Compound & Space group & Method & Total (electronic + ionic) dielectric constant \\
\hline
monoclinic F5ScSr & C2/c & ML-r2SCAN meta-GGA & 8.3 \\
monoclinic STe2Zn3 & Cc & ML-r²SCANh & 9.7 \\
trigonal O8SrTiV2 & P-3m1 & ML-r²SCANh & 22.9 \\
trigonal CrO8S2Tl & P-3 & ML-r²SCAN+U, with HSE06's ε∞ & 9.1 \\
tetragonal O6Pb2Zr & P4_2/mnm & ML-r2SCAN meta-GGA & 21.6 \\
monoclinic Al2SeTe2 & Cc & ML-r²SCAN+rVV10 & 9.1 \\
monoclinic nickel metasilicate & P2_1/c & ML-r²SCAN+U, with HSE06's ε∞ & 7.2 \\
rhombohedral Li7O6Sb & R3 & ML-r2SCAN meta-GGA & 9.5 \\
Mg3CdO4 & P-43m & ML-r²SCAN+rVV10 & 6.51 \\
BaAu2SnSe4 & I222 & ML-r²SCAN and r²SCAN+rVV10 & 13.1 \\
rhombohedral Ge2SeZn & R3m & ML-r2SCAN meta-GGA & 13.6 \\
orthorhombic O4TeTi & Pnna & ML-r²SCAN and HSE06 & 42.7 \\
tetragonal N2OZr2 & I4/mmm & ML-r2SCAN meta-GGA & 13.9 \\
BeIn2S4 & Fd-3m & ML-r2SCAN meta-GGA & 13.8 \\
Ga2Si2O7 & P-1 & ML-HSE06 hybrid DFT & 8.4 \\
CdZnSeS & P21/m & ML-r2SCAN meta-GGA & 9.4 \\
KTl3Cl4 & Cmmm & ML-PBEsol+U & 15.3 \\
YWO4Br & C2/m & ML-r2SCAN meta-GGA & 8.9 \\
trigonal Ba3O9Ta2V & P-3m1 & ML-r²SCAN+U and HSE06 & 23.1 \\
rhombohedral ordered K0.5Li0.5BiO2 & R3m & ML-HSE06 hybrid DFT & 22.7 \\
KZr2Ti3NbO13 & P-1 & ML-r²SCANh & 18.6 \\
tetragonal AlMoO6V & P4_2nm & ML-r²SCAN+U and HSE06 & 57.7 \\
monoclinic Cd2ClP3 & C2/c & ML-r2SCAN meta-GGA & 13.7 \\
monoclinic Lu4N14O3Si9 & Cm & ML-r2SCAN meta-GGA & 11.8 \\